These calculated values have been blurred a little, so none is exact

approximate HSE06 gives Sn on Hf's site next to interstitial O in monoclinic HfO2 (P21/c) a (+1/0) charge transition level above the VBM of 1.34 eV.

approximate HSE06 gives Si on Zr's site next to Ta on Zr's site in monoclinic ZrO2 (P21/c) a (+2/+1) charge transition level above the VBM of 0.6 eV.

approximate HSE06 predicts that a substitutional Sb dopant next to a substitutional Bi dopant in Si has a (+2/+1) charge transition level above the VBM of 0.99 eV.

approximate HSE06 gives a vacancy of O next to a vacancy of O in theta-Al2O3 (C2/m) (remark: at or just beyond a band edge in HSE06) a (-1/-2) charge transition level above the VBM of 6.99 eV.